Estimated by a model fitted to DFT

P63/mmc Ti3SiC2(10-12) on P63/mmc Ti2AlC(0001) by ML-predicted r2SCAN+rVV10 -> work of separation 4.29 J m-2
C2/m NbTe2(20-1) on P42/mnm CoF2(101) by ML-predicted r2SCAN+rVV10 (remark: this method failed a lab check: work of separation) -> work of separation 0.39 J m-2
cubic MgAg(110)/tetragonal Cu2S(101) interface by ML-predicted r2SCAN+rVV10 (remark: this method failed a lab check: work of separation) -> work of separation 1.15 J m-2
P-62m Pt2Ge(11-21) on Pm-3m ZrIr3(111) by ML-predicted r2SCAN+rVV10 -> work of separation 3.76 J m-2
hexagonal MoC(11-20)/hexagonal WB2(10-12) interface by ML-predicted r2SCAN+rVV10 -> work of separation 3.54 J m-2
half-Heusler TmNiSb(110)/trigonal MgO2H2(0001) interface by ML-predicted r2SCAN+rVV10 -> work of separation 0.7 J m-2
face-centered cubic Pt(111)/orthorhombic BaBr2(100) interface by ML-predicted r2SCAN+rVV10 (remark: this method failed a lab check: work of separation) -> work of separation 0.75 J m-2
Fd-3m C(110) on Imma Zn2SnO4(010) [spinel (110)] by ML-predicted r2SCAN+rVV10 -> work of separation 2.67 J m-2